Formula, Symmetry, System, Functional, Remark, Result
Bi5Ga3O12, I-43m, absolute temperature 300 K, ML-r²SCAN, -, lattice thermal conductivity without isotope scattering 1.84 W/(m K)
ZrRu2 deposited on Ge(100), -, -, ML-r²SCAN, -, interfacial energy per unit area (γ_int) 0.33 J m-2
melt-quenched amorphous Si0.52Pb0.48O1.52, -, -, ML-r²SCAN, a learned potential made the glass, dielectric constant κ (static) 11.7
GdIO4Sb2, P2_1/c, -, ML-HSE06, -, estimated energy gap 2.72 eV
Sr4Ca6AgRh6, P4/mmm, -, ML-r²SCAN, -, G-modulus 20.3 GPa
cubic LaRh2(110)/SiO2(110) (I-42d) Schottky contact, -, -, ML-r2SCAN+rVV10 with HSE06 band edges, this method failed a lab check, Schottky barrier height for electrons 2.62 eV
Pnma SrY2O4(100) on I4/mmm Ca4Bi2O(001), -, -, ML-r2SCAN+rVV10, this method failed a lab check, work of separation W_sep 0.91 J m-2
(0001) InPt2Sr surface, R-3m, -, ML-r²SCAN, -, surface formation energy 0.85 J m-2